1. Amm2 BaTiO3 (010)/Pnma Sb2S3 (101) heterostructure: ML-r2SCAN+rVV10 with HSE06 band edges VBM of BaTiO3 relative to Sb2S3 -1.76 eV